ML estimates for possibly hypothetical materials (not calculations).

With ML-HSE06, we obtain for orthorhombic MgCdSi2P4 (Pna2_1, #33) an electronic permittivity of 8.1.
Calculations on orthorhombic BaLu2Te4 (Pnma, #62) with ML-HSE06, on the structure from r2SCAN yield an electronic permittivity in HSE06 of 7.28.
With ML-r2SCAN, we obtain for monoclinic AcWO4Cl (P2_1/c, #14) an electronic permittivity by r2SCAN of 3.55.
Calculations on Bi4Ge3O12 (I-43d) with ML-r2SCAN yield an electronic permittivity by r2SCAN of 4.19.
With ML-r2SCAN, we obtain for cubic Lu3NbO7 (F-43m, #216) an electronic permittivity of 4.59.
Calculations on triclinic AlAg2BO4 (P1, #1) with ML-r2SCAN yield an electronic permittivity by r2SCAN of 4.19.
Calculations on rhombohedral In3PoO6 (R-3, #148) with ML-HSE06, on the structure from r2SCAN yield an electronic permittivity of 5.36.
With ML-r2SCAN, we obtain for orthorhombic Mg6Ge2Si (Immm, #71) an electronic permittivity of 13.2.
Calculations on YNpBiSeO4 (Fdd2) with ML-r2SCAN yield an electronic permittivity by r2SCAN of 7.88.
Calculations on La2YTaO7 (Imma) with ML-r2SCAN yield an electronic permittivity of 4.39.
Calculations on rhombohedral Tl3BaHgTa3O14 (R-3m, #166) with ML-r2SCAN yield an electronic permittivity by r2SCAN of 6.19.
With ML-HSE06, we obtain for rhombohedral Ca2ScIrAu3O9 (R3, #146) an electronic permittivity of 6.87.
Calculations on Ce3Au3Bi4 (I-43d) with ML-r2SCAN yield an electronic permittivity by r2SCAN of 26.7.
Calculations on orthorhombic Cs3WF8 (Ima2, #46) with ML-HSE06 yield an electronic permittivity of 2.19.
Calculations on triclinic AlGaB10H4O20 (P1, #1) with ML-HSE06 yield an electronic permittivity of 2.43.
With ML-r2SCANh, we obtain for monoclinic Ti3ZnPb9C2O19 (C2, #5) an electronic permittivity of 5.24.
With ML-r2SCAN, we obtain for triclinic Li3CdAlSi2O8 (P-1, #2) an electronic permittivity of 2.77.
With ML-HSE06, we obtain for triclinic CaScSiAg2GeTe8 (P1, #1) an electronic permittivity of 9.7.
With ML-r2SCAN, we obtain for trigonal SrPbGa2Ge8N14 (P3, #143) an electronic permittivity by r2SCAN of 5.60.
With ML-r2SCAN, we obtain for triclinic CuInSi4P4 (P1, #1) an electronic permittivity by r2SCAN of 12.6.
Calculations on Sr3Ti2Ga4O13 (I4/mmm) with ML-HSE06 yield an electronic permittivity of 3.71.
With ML-HSE06, on the structure from r2SCAN, we obtain for trigonal Ge2SnO6 (P321, #150) an electronic permittivity in HSE06 of 3.63.
With ML-HSE06, we obtain for layered perovskite La2Ag2Ti3O10 an electronic permittivity of 5.01.
Calculations on Mg7Zn5Au6Se3O18 (P-4) with ML-HSE06 yield an electronic permittivity of 4.43.